Estimates from a network trained on simulations (not calculations)

SrTiTeO6 in P-31c by ML-r²SCAN (remark: without LO-TO splitting) => highest phonon wavenumber at q = 0 (without LO–TO splitting) 715 cm-1
Bi2O(VO4) in C2/c by ML-r2SCAN+U (remark: without LO-TO splitting) => highest phonon wavenumber at q = 0 (without LO–TO splitting) 852 cm-1
Pt2BaAl in Fm-3m by ML-r²SCAN (remark: without LO-TO splitting) => highest phonon wavenumber at q = 0 (without LO–TO splitting) 284 cm-1
Mn9In4Ga3N4 in Pmmm by ML-r²SCAN (remark: without LO-TO splitting) => highest phonon wavenumber at q = 0 (without LO–TO splitting) 580 cm-1